* SrBiO2Br (Cmcm), hydrogen interstitial defect, under the most favorable growth conditions for the defect: ML-r2SCAN with HSE06 band edges (remark: further charges may be stable) ΔE_f(q = +1) with the Fermi energy at the VBM -1.07 eV
* Ti6Ga2N (Fm-3m): ML-r²SCAN ε_2^inter(0.5 eV) 57
* RbGeF5 (P4/mmm): ML-r²SCAN ab-plane effective electron mass 0.68 m_0
* ScAlN2 (Pmc21): ML-r2SCAN+rVV10 ρ_calc 3.44 g/cm3